Estimated by a model fitted to DFT

According to estimated DFT-HSE06, Be on Al's site next to Ge on Al's site in α-Al2O3 (space group R-3c) (remark: shallow levels aren't counted) has a transition level above valence band (-2/-4) of 8.09 eV.

According to estimated DFT-HSE06, Lu on Ga's site next to S on N's site in wurtzite GaN (space group P63mc) has a binding energy (positive if they attract) (Lu_Ga(0) + S_N(+1) → Lu_Ga–S_N(+1)) of -0.16 eV.

At the surrogate DFT-HSE06 level, a complex of an oxygen vacancy and a beryllium interstitial in m-hafnium dioxide shows a binding energy (positive if they attract) (Fermi level at the conduction band's bottom) of 1.29 eV.

At the surrogate DFT-HSE06 level, a complex of a substitutional chlorine impurity at the oxygen site and a hydrogen interstitial in tetragonal rutile stannic oxide shows a binding energy (positive if they attract) (between neutral defects) of -0.26 eV.

At the estimated DFT-HSE06 level, a complex of a substitutional iron impurity at the zinc site and interstitial oxygen in IGZO (space group P2/m) (chemically ordered alloy) shows a binding energy (positive if they attract) (between neutral defects) of 0.35 eV.

At the estimated DFT-HSE06 level, Fe migration by the vacancy mechanism in SiC (space group P63mc) (4H, on C's site, paired with a vacancy of C, charge +3) shows a migration barrier of 5.18 eV.

At the estimated DFT-HSE06 level, Hf migration by the interstitial mechanism in Y2O3 (space group Ia-3) (bixbyite, charge +4) shows a migration barrier of 2.03 eV.

According to surrogate DFT-HSE06, a complex of a substitutional arsenic impurity at the oxygen site and a substitutional zirconium impurity at the germanium site in rutile germanium oxide (space group P4$_{2}$/mnm) has a binding energy (positive if they attract) (As_O(+5) + Zr_Ge(0) → As_O–Zr_Ge(+5)) of 0.5 eV.

According to estimated DFT-r2SCAN, N$_{i}$ diffusion in gallia (space group C2/m) (β-phase, charge state -1) has a migration barrier of 1.26 eV.

According to surrogate DFT-HSE06, As on O's site next to a vacancy of O in HfSiO4 (space group I41/amd) has a binding energy (positive if they attract) (As_O(-1) + v_O(0) → As_O–v_O(-1)) of 0.92 eV.

At the ML-predicted DFT-HSE06 level, a complex of a substitutional lanthanum impurity at the indium site and a phosphorus vacancy in indium(III) phosphide (remark: shallow levels aren't counted) shows a transition level above valence band (+3/+1) of 0.17 eV.

At the surrogate DFT-HSE06 level, a complex of a substitutional silicon impurity at the gallium site and a substitutional tungsten impurity at the gallium site in gallium(III) arsenide (remark: shallow levels aren't counted) shows a transition level above valence band (+3/+2) of 0.11 eV.

According to ML-DFT-HSE06, Al on Si's site next to Zn on Si's site in beta-Si3N4 (space group P63/m) has a binding energy (positive if they attract) (Fermi level at the conduction band's bottom) of -1.31 eV.

At the ML-predicted DFT-r2SCAN level, migration of the Br$_{Ti}$–V$_{Ti}$ pair in titanium (space group P6$_{3}$/mmc) (hcp) shows a migration barrier of 1.03 eV.

At the estimated DFT-HSE06 level, a complex of a substitutional iodine impurity at the nitrogen site and a substitutional lithium impurity at the aluminum site in aluminum nitride (remark: shallow levels aren't counted) shows a transition level above valence band (+2/+1) of 0.74 eV.

At the ML-predicted DFT-HSE06 level, a complex of a substitutional tin impurity at the silicon site and an oxygen vacancy in α-quartz silicon dioxide (space group P3$_{2}$21) (remark: shallow levels aren't counted) shows a transition level above valence band (+2/0) of 2.13 eV.